Surrogate-model predictions

According to ML-predicted r2SCAN+rVV10, the TaRu(110) [P4/mmm]/BaSe(100) [Fm-3m] interface (remark: this method failed a lab check: work of separation) has an ideal work of separation of 1.18 J/m2.

According to ML-predicted r2SCAN+rVV10, the Pr(0001) [P63/mmc]/MoSe2(0001) [P63/mmc] interface (remark: this method failed a lab check: work of separation) has an ideal work of separation of 1.28 J/m2.

According to ML-predicted r2SCAN+rVV10, R32 Ni3Se2(10-11) on I4/m Hf5Te4(110) has an ideal work of separation of 1.04 J/m2.

At the ML-predicted r2SCAN+rVV10 level, the NbP(103) [I41md]/Co2B(101) [I4/mcm] interface shows an ideal work of separation of 3.29 J/m2.

At the ML-predicted r2SCAN+rVV10 level, RuAl(110) on a TiO2(110) (brookite type) substrate (remark: this method failed a lab check: a work of adhesion's change between two substrates) shows an ideal work of separation of 1.26 J/m2.

At the ML-predicted r2SCAN+rVV10 level, Cc Cu2SiSe3(010) on Cmcm La3TaO7(001) shows an ideal work of separation of 1.37 J/m2.

At the ML-predicted r2SCAN+rVV10 level, the Bi2O2Se(101) [I4/mmm]/YCuS2(001) [Pnma] interface shows an ideal work of separation of 0.52 J/m2.

According to ML-predicted r2SCAN+rVV10, the V2B3(111) [Cmcm]/Ir(111) [Fm-3m] interface has an ideal work of separation of 4.57 J/m2.

At the ML-predicted r2SCAN+rVV10 level, the CdUO4(010) [Cmmm]/HfGeO4(001) [I41/a] interface shows an ideal work of separation of 0.86 J/m2.

According to ML-predicted r2SCAN+rVV10, the K(100) [Im-3m]/Rh(100) [Fm-3m] interface has an ideal work of separation of 1.44 J/m2.

At the ML-predicted r2SCAN+rVV10 level, Fm-3m TbAs(100) on P63mc KSnAs(10-10) (remark: this method failed a lab check: work of separation) shows an ideal work of separation of 0.75 J/m2.

At the ML-predicted r2SCAN+rVV10 level, the SrCaSn(001) [Pnma]/Ba2TiSi2O8(100) [P4bm] interface shows an ideal work of separation of 1.75 J/m2.